Estimated by a model fitted to DFT

CoAl(110) grown on Ni(110)
functional: ML-r2SCAN+rVV10
work of interfacial separation: 4.18 J/m²

RbTmS₂(101̄4) grown on BaTe₃(100)
functional: ML-r2SCAN+rVV10
work of interfacial separation: 0.43 J/m²

Im-3m W(110) on P63/mmc Ru2B3(10-11)
functional: ML-r2SCAN+rVV10
work of interfacial separation: 5.55 J/m²

Im-3m Mo(100) on P21/c As2S3(010)
functional: ML-r2SCAN+rVV10
remark: this method failed a lab check: work of separation
work of interfacial separation: 2.9 J/m²

Ga(010) coating on HfO₂(001) (tetragonal zirconia type)
functional: ML-r2SCAN+rVV10
remark: this method failed a lab check: a work of adhesion's change between two substrates
work of separation (WoS): 0.9 J/m²

Ra(110) grown on PtSe₂(0001)
functional: ML-r2SCAN+rVV10
work of interfacial separation: 1.11 J/m²

CoGa(110) grown on BaGeF₆(011̄2)
functional: ML-r2SCAN+rVV10
remark: this method failed a lab check: work of separation
work of interfacial separation: 0.58 J/m²

cubic LaAlO₃(100) grown on ZnAs(100)
functional: ML-r2SCAN+rVV10
work of interfacial separation: 1.29 J/m²

P63/mmc Ru(10-11) on Pnma ZrPtGe(001)
functional: ML-r2SCAN+rVV10
work of interfacial separation: 4.39 J/m²

SrMg(110) grown on Ni₃Sn₄(201̄)
functional: ML-r2SCAN+rVV10
work of interfacial separation: 1.89 J/m²

LaRh(001) grown on CuAl₂(101)
functional: ML-r2SCAN+rVV10
work of interfacial separation: 2.7 J/m²

Mo₂N(101) grown on Ti(0001)
functional: ML-r2SCAN+rVV10
work of interfacial separation: 5.06 J/m²